Estimates for ideal, clean interfaces

* Pmmn Ag3Sn(001) on I41/amd WB(001): estimated r²SCAN+rVV10 work of separation 2.1 J m-2